Machine-learning estimates, not calculations

Formula, Functional, Remark, Work of separation [J/m²]
cubic BaMoO3(100)/body-centered cubic vanadium(100), ML-predicted r2SCAN+rVV10, -, 3.95
orthorhombic lanthanum rhodate (001)/rhombohedral sodium yttrium sulfide (10-14), ML-predicted r2SCAN+rVV10, -, 1.05
hexagonal LaZn5(0001)/cubic LaCd(111), ML-predicted r2SCAN+rVV10, -, 2.73
cubic Nb3Al2C(110)/pyrochlore bismuth ruthenate (110), ML-predicted r2SCAN+rVV10, -, 3.75
P4/mmm TiAl(101) on P-62m Pt2Ge(11-21), ML-predicted r2SCAN+rVV10, -, 3.99
F-43m GaN(111)A on Pnma SrZnO2(100), ML-predicted r2SCAN+rVV10, -, 1.72
L12 VRh3(111)/hexagonal lithium peroxide (0001), ML-predicted r2SCAN+rVV10, this method failed a lab check: work of separation, 1.1
cubic ScPt3(111)/palmierite-type barium orthovanadate (0001), ML-predicted r2SCAN+rVV10, this method failed a lab check: work of separation, 1.07
orthorhombic cadmium diphosphide (010)/tetragonal NiSi3P4(100), ML-predicted r2SCAN+rVV10, -, 1.47
orthorhombic diniobium carbide (100)/trigonal MgBe2N2(0001), ML-predicted r2SCAN+rVV10, this method failed a lab check: work of separation, 1.83
MgCu2-type HfMo2(111)/cubic rubidium fluoride (100), ML-predicted r2SCAN+rVV10, this method failed a lab check: work of separation, 1.13
hexagonal technetium(10-11)/hexagonal magnesium(0001), ML-predicted r2SCAN+rVV10, -, 2.93
rhombohedral LiPb(10-11)/cubic thorium dioxide (111), ML-predicted r2SCAN+rVV10, this method failed a lab check: work of separation, 0.96
hexagonal niobium gallium carbide (0001)/tetragonal AlGaAs2(112) [zincblende (110)], ML-predicted r2SCAN+rVV10, this method failed a lab check: work of separation, 2.95
palladium(001) coating on rhenium diboride (11−20), ML-predicted r2SCAN+rVV10, "this method has passed no lab check, and failed one on pairs that react", 4.65
rhombohedral calcium carbonate (10-11)/orthorhombic tin tungstate (010), ML-predicted r2SCAN+rVV10, -, 0.59